Predictions of a model fitted to DFT for known or invented materials (not calculations)

With ML-r2SCAN+rVV10, we obtain for triclinic Sc(NH3)2I3 (space group P-1) a hole eff. mass of 1.60 m0. Calculations on glassy Sb-Te-Mg-Ge (36 at.% Te, 7 at.% Mg and 5 at.% Ge, balance Sb) with ML-r2SCAN+rVV10 (remark: a learned potential made the glass) yield a Young's modulus of 26.9 GPa. With ML-r2SCAN+rVV10, we obtain for triclinic Na2Cd2Ga2Bi2Sb2Te5 (space group P1) (temperature: 300) a Tr(κL)/3 of the isotopically pure material at 300 K (BTE, r2SCAN functional) of 0.79 W/(m·K). Calculations on rhombohedral AgYSe2 (space group R-3m) with ML-r²SCAN yield an elastic shear modulus of 16.5 GPa.